Rough figures, taken from calculations and perturbed at random

crystal & case & method & remark & result \\
\hline
ZnSe & Hf hopping between interstitial positions, 4+ charge state & approximate r²SCAN & In r2SCAN a form with the displaced host atom further from the guest, or the host further rearranged, lies up to 0.1 eV below the lowest compact form & migration barrier (in all three dimensions) 1.26 eV \\
3C-SiC & vacancy-mediated Se diffusion on the Si sublattice, 1+ charge state, unpaired electrons: 1 & approximate HSE06 & - & migration barrier (in all three dimensions) 6.28 eV \\
zinc-blende ZnS & vacancy-mediated Ga diffusion on the Zn sublattice, 1- charge state & approximate r²SCAN & - & migration barrier (in all three dimensions) 0.71 eV \\
rutile GeO$_{2}$ & H hopping between interstitial positions, 1+ charge state & approximate r²SCAN & - & migration barrier (along [0 0 1]) 0.34 eV \\